Machine-learning estimates, not calculations

[ML-predicted r²SCAN+rVV10] SrMg2N2 (10-11) (P-3m1) deposited on Tm2O2S (01-11) (P-3m1): W_sep = 1.39 J m⁻²
[ML-predicted r²SCAN+rVV10] Nb5B6 (010) (Cmmm) deposited on 4H SiC (10-10) (remark: this method failed a lab check: work of separation): W_sep = 4.65 J m⁻²
[ML-predicted r²SCAN+rVV10] ZnV2O6 (10-1) (C2/m) deposited on GeS (100) (Pnma): W_sep = 0.5 J m⁻²
[ML-predicted r²SCAN+rVV10] NiB (010) (Cmcm) deposited on ThTe (110) (Pm-3m): W_sep = 2.25 J m⁻²
[ML-predicted r²SCAN+rVV10] I4/mmm HfH2(101) on R-3m CdCl2(0001) (remark: this method failed a lab check: work of separation): W_sep = 0.25 J m⁻²
[ML-predicted r²SCAN+rVV10] TiRu (110) (Pm-3m) deposited on RuSi (110) (P2_13) (remark: this method failed a lab check: work of separation): W_sep = 4.54 J m⁻²
[ML-predicted r²SCAN+rVV10] TiRu (111) (Pm-3m) deposited on MoTe2 (0001) (P6_3/mmc) (remark: this method failed a lab check: work of separation): W_sep = 1.66 J m⁻²
[ML-predicted r²SCAN+rVV10] SrHg (110) (Pm-3m) deposited on LaSF (101) (P4/nmm) (remark: this method failed a lab check: work of separation): W_sep = 0.9 J m⁻²